Estimated by a model fitted to DFT

Pnma PtSi(011) on R32 Ni3S2(10-11) by estimated r2SCAN+rVV10 -> work per unit area to separate the interface into two free surfaces 1.6 J/m²
orthorhombic Te₂SO₇(010)/tetragonal BaHfN₂(001) by estimated r2SCAN+rVV10 -> work per unit area to separate the interface into two free surfaces 0.5 J/m²
inverse perovskite Ti₃AlN(110)/hexagonal BaAg₅(0001) by estimated r2SCAN+rVV10 -> work per unit area to separate the interface into two free surfaces 2.6 J/m²
hexagonal YSF(10-10)/cubic LiBr(110) by estimated r2SCAN+rVV10 -> work per unit area to separate the interface into two free surfaces 0.4 J/m²
body-centered cubic W(110)/cubic Rb₂PtCl₆(110) by estimated r2SCAN+rVV10 (remark: this method failed a lab check: work of separation) -> work per unit area to separate the interface into two free surfaces 1.1 J/m²
body-centered tetragonal Pa(110)/tetragonal BaSe₃(100) by estimated r2SCAN+rVV10 (remark: this method failed a lab check: work of separation) -> work per unit area to separate the interface into two free surfaces 3.8 J/m²
orthorhombic GdScO₃(001)/cubic VFeSb(110) by estimated r2SCAN+rVV10 -> work per unit area to separate the interface into two free surfaces 2.4 J/m²
A15 Cr₃Si(111)/cubic TbHg(111) by estimated r2SCAN+rVV10 -> work per unit area to separate the interface into two free surfaces 3.4 J/m²
orthorhombic Rb₂PtS₂(001)/trigonal MgCl₂(0001) by estimated r2SCAN+rVV10 -> work per unit area to separate the interface into two free surfaces 0.2 J/m²
tetragonal SnO₂(110)/cubic AgBr(110) by estimated r2SCAN+rVV10 -> work per unit area to separate the interface into two free surfaces 0.8 J/m²
cubic LaSn₃(111)/tetragonal Sn(110) by estimated r2SCAN+rVV10 -> work per unit area to separate the interface into two free surfaces 1.2 J/m²
CsCl-type TbMg(110)/cubic SrPd₂(110) by estimated r2SCAN+rVV10 -> work per unit area to separate the interface into two free surfaces 2.6 J/m²
hexagonal AuSn(10-11)/tetragonal TiSb₂(101) by estimated r2SCAN+rVV10 -> work per unit area to separate the interface into two free surfaces 1.3 J/m²
fcc Cu(100)/β-Li₃Sb(110) by estimated r2SCAN+rVV10 (remark: this method failed a lab check: work of separation) -> work per unit area to separate the interface into two free surfaces 1.7 J/m²
cubic CoSi₂(110)/orthorhombic Sr₃P₄(100) by estimated r2SCAN+rVV10 (remark: this method failed a lab check: work of separation) -> work per unit area to separate the interface into two free surfaces 1.6 J/m²
tetragonal W₂B(001)/orthorhombic ZnSb(100) by estimated r2SCAN+rVV10 (remark: this method failed a lab check: work of separation) -> work per unit area to separate the interface into two free surfaces 3.1 J/m²
layered LiNbO₂(0001)/rhombohedral CaPdF₆(11-20) by estimated r2SCAN+rVV10 -> work per unit area to separate the interface into two free surfaces 2.7 J/m²
hexagonal close-packed Os(10-10)/tetragonal YSi₂(001) by estimated r2SCAN+rVV10 -> work per unit area to separate the interface into two free surfaces 4.7 J/m²
Bi(0001) bonded to X1 oxyorthosilicate-structured La₂SiO₅(100) by estimated r2SCAN+rVV10 (remark: this method failed a lab check: a work of adhesion's change between two substrates) -> reversible work per unit area to separate the interface into two free surfaces 0.4 J/m²
Pu2C3-type Y₂C₃(100)/cubic LaS(100) by estimated r2SCAN+rVV10 -> work per unit area to separate the interface into two free surfaces 1.3 J/m²
cubic Ba₃SnO(111)/tetragonal Hf₃Ge₂(110) by estimated r2SCAN+rVV10 -> work per unit area to separate the interface into two free surfaces 2.2 J/m²
tetragonal Mn₂Au(001)/cubic CsBr(100) by estimated r2SCAN+rVV10 (remark: this method failed a lab check: work of separation) -> work per unit area to separate the interface into two free surfaces 0.4 J/m²
hexagonal Pd₂Ge(10-10)/cubic RuAl(100) by estimated r2SCAN+rVV10 -> work per unit area to separate the interface into two free surfaces 4.3 J/m²
Pm-3m TiRe(100) on Pbcm TlF(001) by estimated r2SCAN+rVV10 (remark: this method failed a lab check: work of separation) -> work per unit area to separate the interface into two free surfaces 1.5 J/m²